Estimates, from a fitted model

# ML-estimated melting temperature [kelvin]; ML-estimated enthalpy of formation [eV/atom]; ML-estimated volume per atom [Å³ per atom]; ML-estimated modulus of compression [GPa]; ML-estimated highest optical phonon frequency [cm⁻¹]
olivine-type Mg2GeS4 | 1400 -1.2 21 55 441
potassium zinc fluoride KZn2F3 | 860 -2.3 15.2 47.6 439
Yb-Be-Al-Cu compound YbBeAl2Cu6 | 1200 -0.26 13.6 116 452
rubidium lanthanum fluoride Rb3LaF6 [Fm-3m, cubic] | 1200 -3.5 22 29.6 392
sodium terbium bromide Na3TbBr6 | 850 -2.0 31 16.2 206
Si4S7 | 1000 -0.8 24 17.1 617
Fe-La compound Fe2La | 1300 0.00 18.4 76 236
K2Te5 [Cmcm] | 710 -0.55 37 15.9 169
cesium tin bromide Cs3SnBr5 | 800 -1.7 42 10.8 135
Cd0.8Ba0.2F2 | 1300 -2.8 14.0 78 412
Ir-Pt compound IrPt5 | 1800 0.06 14.9 282 193
PrSi3P3Pt3 | 1600 -0.8 16.9 158 487
ZrCd9O13 | 1600 -1.6 13.4 136 580
Hf-Sm compound Hf2Sm | 1800 -0.07 26 71 146
Na-Tl compound Na5Tl2 | 570 -0.11 30 15.7 172
Ca10Er3In15Fe3Hg6 | 1100 -0.44 25 58 206
HfBi2 | 1300 -0.33 27 79 139
Zr3Ti | 1700 -0.05 22 90 188
potassium lanthanum bromide K3LaBr6 | 900 -2.1 37 14.3 182
Cl12Ta2Te7 | 600 -0.9 30 14.7 363
Na3SbC2Se2O5 | 760 -1.4 17.7 25.3 1498
PIr | 1700 -0.60 14.3 238 477
Ta5Ge3 | 2400 -0.40 16.5 209 294
Cs-Rb compound Cs0.3Rb1.7 | 320 -0.01 94 2.36 132